Surrogate-model predictions

[ML-predicted r2SCAN+rVV10] triclinic Nb2Se9(001)/zircon-type TaBO4(100): work of separation (WoS) = 1.08 J m⁻²
[ML-predicted r2SCAN+rVV10] hexagonal AgCoO2(10-10)/tetragonal CuGaSe2(101): work of separation (WoS) = 0.77 J m⁻²
[ML-predicted r2SCAN+rVV10] tetragonal AgGaS2(101)/tetragonal Rb2HgO2(001): work of separation (WoS) = 0.29 J m⁻²
[ML-predicted r2SCAN+rVV10] Fm-3m LaSe(100) on F-43m ZnSe(100) (remark: this method failed a lab check: work of separation): work of separation (WoS) = 0.99 J m⁻²